Rough figures, taken from calculations and perturbed at random

Within approximate HSE06, the C_O substitutional defect as a nearest neighbour of the N-on-O substitution in α-Al2O3 (R-3c) is found to have a thermodynamic charge transition level (+2/+1) from the valence band of 3.33 eV.